compound	symmetry	functional	κ_L (avg., isotopically pure, 300 K, r2SCAN-BTE) [W/m-K]
PrSbHf₂O₇	P2₁, no. 4	ML-r²SCAN	1.95